| crystal | space group | case | theory | remark | acceptor level (0/-1) below E_c [eV] |
|---|---|---|---|---|---|
| Ga2O3 | C2/m | Ga vacancy | ML-HSE | further charges may be stable | 2.29 |